Machine-learning estimates, not calculations

The F-Ba pair (F_i–Ba_Zr) in monoclinic zirconia in P21/c was studied in ML-estimated DFT-HSE06, where its binding energy (positive if they attract) (Ba_Zr(0) + F_i(0) → Ba_Zr–F_i(0)) equals 1.53 eV.
Interstitial vanadium paired with Sn substituting for Mg in periclase (magnesium oxide) was studied in ML-estimated DFT-HSE06, where its binding energy (positive if they attract) (Sn_Mg(-1) + vanadium_i(0) → Sn_Mg–vanadium_i(-1)) equals 1.51 eV.
Within estimated DFT-HSE06, the La-B pair (La_Si–B_Si) in β-silicon nitride is found to have a binding energy (positive if they attract) (Fermi level at the conduction band's bottom) of -0.06 eV.
Within surrogate DFT-HSE06, the Si-In pair (Si_N–In_Ga) in α-gallium nitride is found to have a binding energy (positive if they attract) (between neutral defects) of 0.07 eV.
Within surrogate DFT-HSE06, Cl on O's site next to Ta on La's site in hexagonal La2O3 in P-3m1 is found to have a binding energy (positive if they attract) (Cl_O(-1) + Ta_La(-2) → Cl_O–Ta_La(-3)) of 1.06 eV.
The Sc-Ga pair (Sc_W–Ga_W) in 2H-tungsten diselenide was studied in ML-predicted DFT-HSE06, where its binding energy (positive if they attract) (Fermi level at the conduction band's bottom) equals -1.67 eV.
The K-H pair (K_i–H_i) in cubic indium phosphide in F-43m was studied in ML-estimated DFT-HSE06, where its binding energy (positive if they attract) (H_i(+1) + K_i(+1) → H_i–K_i(+2)) equals -0.14 eV.
The Cu-C pair (Cu_i–C_i) in silicon-I was studied in ML-predicted DFT-HSE06, where its binding energy (positive if they attract) (C_i(-1) + Cu_i(+1) → C_i–Cu_i(0)) equals 1.38 eV.
Within ML-predicted DFT-HSE06, the Na-Hf pair (Na_Ga–Hf_Ga) in zinc-blende gallium arsenide in F-43m is found to have a binding energy (positive if they attract) (Hf_Ga(+1) + Na_Ga(-2) → Hf_Ga–Na_Ga(-1)) of 0.62 eV.
Within ML-predicted DFT-HSE06, the N-Lu pair (N_O–Lu_Ga) in IGZO in P2/m (ordered alloy) is found to have a binding energy (positive if they attract) (between neutral defects) of -0.24 eV.
The Zn-B pair (Zn_Si–B_Si) in 4H-silicon carbide was studied in ML-predicted DFT-HSE06, where its binding energy (positive if they attract) (Fermi level at the valence band's top) equals 0.51 eV.
Within estimated DFT-HSE06, the Ta-O pair (Ta_B–O_As) in c-boron arsenide is found to have a binding energy (positive if they attract) (O_As(-1) + Ta_B(0) → O_As–Ta_B(-1)) of 2.12 eV.
The Co-Y pair (Co_i–Y_Zn) in zinc-blende ZnSe was studied in ML-estimated DFT-HSE06, where its binding energy (positive if they attract) (Y_Zn(+1) + Co_i(0) + e⁻ → Y_Zn–Co_i(0)) equals 0.25 eV.
Interstitial Cu next to interstitial Li in α-quartz SiO2 in P3221 was studied in ML-DFT-HSE06, where its binding energy (positive if they attract) (Cu_i(+2) + Li_i(+1) → Cu_i–Li_i(+3)) equals -1.48 eV.
Within ML-predicted DFT-HSE06, the Co-Sc pair (Co_i–Sc_Zn) in zinc-blende ZnTe is found to have a binding energy (positive if they attract) (Fermi level at the conduction band's bottom) of 0.45 eV.
Within ML-DFT-HSE06, P on N's site next to Zn on Al's site in wurtzite AlN in P63mc is found to have a binding energy (positive if they attract) (Fermi level at the valence band's top) of 3.04 eV.
The K-Zn pair (K_i–Zn_Ga) in cubic gallium antimonide was studied in ML-DFT-HSE06, where its binding energy (positive if they attract) (Fermi level at the conduction band's bottom) equals 0.33 eV.
Within surrogate DFT-HSE06, the Ni-Na pair (Ni_i–Na_Zn) in B4 zinc oxide is found to have a binding energy (positive if they attract) (Fermi level at mid-gap) of 1.21 eV.
Within ML-predicted DFT-HSE06, the Zr-Sn pair (Zr_Ge–Sn_Ge) in alpha-quartz germanium dioxide in P3121 is found to have a binding energy (positive if they attract) (Sn_Ge(0) + Zr_Ge(0) → Sn_Ge–Zr_Ge(0)) of -0.07 eV.
Sn on Hf's site next to interstitial Cr in HfO2 in Pca21 was studied in surrogate DFT-HSE06, where its binding energy (positive if they attract) (Sn_Hf(0) + Cr_i(+3) → Sn_Hf–Cr_i(+3)) equals 0.29 eV.
Within surrogate DFT-HSE06, As on B's site next to W on B's site in BN in F-43m is found to have a binding energy (positive if they attract) (As_B(+1) + W_B(+1) → As_B–W_B(+2)) of 0.11 eV.
Within ML-predicted DFT-HSE06, the Co-Y pair (Co_i–Y_Mo) in molybdenite (molybdenum disulfide) in P63/mmc is found to have a binding energy (positive if they attract) (Y_Mo(-1) + Co_i(+1) → Y_Mo–Co_i(0)) of 0.66 eV.
The K-B pair (K_i–B_Ge) in zinc-blende SiGe (ordered alloy) was studied in surrogate DFT-HSE06, where its binding energy (positive if they attract) (Fermi level at the conduction band's bottom) equals 0.32 eV.
Within ML-estimated DFT-HSE06, the O-Sn pair (O_i–Sn_C) in carbon in Fd-3m is found to have a binding energy (positive if they attract) (Sn_C(0) + O_i(-2) → Sn_C–O_i(-2)) of 1.41 eV.
The Sr-Sc pair (Sr_In–Sc_In) in c-indium oxide was studied in ML-DFT-HSE06, where its binding energy (positive if they attract) (between neutral defects) equals 0.37 eV.
Within estimated DFT-HSE06, the Cl-Sc pair (Cl_i–Sc_Ca) in fluorite calcium fluoride is found to have a binding energy (positive if they attract) (Sc_Ca(0) + Cl_i(-1) → Sc_Ca–Cl_i(-1)) of 0.55 eV.
Within surrogate DFT-HSE06, the H-Ba pair (H_i–Ba_Be) in wurtzite beryllium oxide in P63mc is found to have a binding energy (positive if they attract) (Ba_Be(+1) + H_i(+1) → Ba_Be–H_i(+2)) of 0.09 eV.
Within surrogate DFT-HSE06, interstitial Fe next to interstitial Li in Cu2O in Pn-3m is found to have a binding energy (positive if they attract) (between neutral defects) of 0.24 eV.
Within ML-DFT-HSE06, the O-Re pair (O_i–Re_Hf) in HZO in Pc (ordered alloy) is found to have a binding energy (positive if they attract) (Re_Hf(+2) + O_i(-2) → Re_Hf–O_i(0)) of 1.04 eV.
Within surrogate DFT-HSE06, the F-Ta pair (F_i–Ta_Al) in theta-alumina in C2/m is found to have a binding energy (positive if they attract) (between neutral defects) of 4.66 eV.